Surrogate-model predictions

Calculations on P-6m2 ZrTe(10-10) on I-42d CuGaSe2(110) with ML-estimated r2SCAN+rVV10 (remark: this method failed a lab check: work of separation) yield a work of separation of 0.3 J/m².
Calculations on a cubic V3Si(110)/cubic Ag2O(110) junction with ML-estimated r2SCAN+rVV10 (remark: this method failed a lab check: work of separation) yield a work of separation of 5.02 J/m².
Calculations on a L12 HfIr3(111)/cubic Li2Se(111) junction with ML-estimated r2SCAN+rVV10 (remark: this method failed a lab check: work of separation) yield a work of separation of 1.04 J/m².
Calculations on a hexagonal Be(0001)/tetragonal Nb5Te4(110) junction with ML-estimated r2SCAN+rVV10 yield a work of separation of 1.05 J/m².
Calculations on a body-centered tetragonal In(110)/orthorhombic PtSi(101) junction with ML-estimated r2SCAN+rVV10 yield a work of separation of 1.9 J/m².
With ML-estimated r2SCAN+rVV10, we obtain for R-3 MgPSe3(0001) on Fm-3m CdF2(111) a work of separation of 0.4 J/m².
With ML-estimated r2SCAN+rVV10, we obtain for a hexagonal Ti5Si3(10-10)/spinel MgIn2S4(100) junction (remark: this method failed a lab check: work of separation) a work of separation of 2.28 J/m².
Calculations on Im-3m Li(110) on Cmmm Ta5B6(010) with ML-estimated r2SCAN+rVV10 yield a work of separation of 2.7 J/m².
Calculations on P4/mmm BaNb4O6(100) on Fm-3m NaBr(100) with ML-estimated r2SCAN+rVV10 (remark: this method failed a lab check: work of separation) yield a work of separation of 0.81 J/m².
Calculations on a fcc Au(111)/hexagonal Na3Sb(0001) junction with ML-estimated r2SCAN+rVV10 (remark: this method failed a lab check: work of separation) yield a work of separation of 1.05 J/m².
Calculations on a hexagonal Zn(10-10)/monoclinic As2Te3(100) junction with ML-estimated r2SCAN+rVV10 (remark: this method failed a lab check: work of separation) yield a work of separation of 0.36 J/m².
With ML-estimated r2SCAN+rVV10, we obtain for Fm-3m RbBr(110) on R-3c TeO3(01-12) a work of separation of 0.74 J/m².